Machine-learning estimates, not calculations

{"compound": "C", "space_group": "Fd-3m", "system": "Ag hopping via vacancies, diamond-cubic, on C's site, paired with a vacancy of C, charge +1", "method": "surrogate r2SCAN", "rate-limiting migration barrier [eV]": 8.15}